Machine-learning estimates, not calculations

crystal	method	remark	ideal work of separation [J/m²]
Pm-3m TlCl(100) on Cmcm La3TaO7(100)	estimated r²SCAN+rVV10	-	1.14
P-31c Ti6O(0001) on P6/mmm MgB2(0001)	estimated r²SCAN+rVV10	-	8.38
PdGa(110) (P2<sub>1</sub>3) grown on YAg(110) (Pm-3m)	estimated r²SCAN+rVV10	-	3.15
PdTe(10-10) (P6<sub>3</sub>/mmc) grown on Re(0001) (P6<sub>3</sub>/mmc)	estimated r²SCAN+rVV10	-	2.61
Tm(0001) (P6<sub>3</sub>/mmc) grown on Pt<sub>2</sub>Ge<sub>3</sub>(100) (Pnma)	estimated r²SCAN+rVV10	-	4.01
ScAl<sub>3</sub>(110) (Pm-3m) grown on Re(10-10) (P6<sub>3</sub>/mmc)	estimated r²SCAN+rVV10	-	3.54
NbC(100) (Fm-3m) grown on ScPd<sub>3</sub>(100) (Pm-3m)	estimated r²SCAN+rVV10	-	2.47
MoN(10-11) (P6<sub>3</sub>mc) grown on WC(10-11) (P-6m2)	estimated r²SCAN+rVV10	-	6.11
IrSi(010) (Pnma) grown on MgPSe<sub>3</sub>(0001) (R-3)	estimated r²SCAN+rVV10	this method failed a lab check: work of separation	1.07
LiTl(110) (Pm-3m) grown on Al(100) (Fm-3m)	estimated r²SCAN+rVV10	-	1.41
TbTe(100) (Fm-3m) grown on Ti<sub>3</sub>SiC<sub>2</sub>(10-12) (P6<sub>3</sub>/mmc)	estimated r²SCAN+rVV10	-	1.42
I41/amd Mo2N(001) on Pm-3m NbO(100)	estimated r²SCAN+rVV10	-	4.88
ThSe(100) (Fm-3m) grown on PdCoO<sub>2</sub>(01-12) (R-3m)	estimated r²SCAN+rVV10	-	3.06
P4/mmm NbIr(110) on P42/mnm RuO2(110)	estimated r²SCAN+rVV10	-	4.08
Pd<sub>2</sub>Si(0001) (P-62m) grown on SrZnO<sub>2</sub>(001) (Pnma)	estimated r²SCAN+rVV10	this method failed a lab check: work of separation	1.75
Ir(111) on tungsten carbide-structured MoC(10−11)	estimated r²SCAN+rVV10	this method has passed no lab check, and failed one on pairs that react	4.48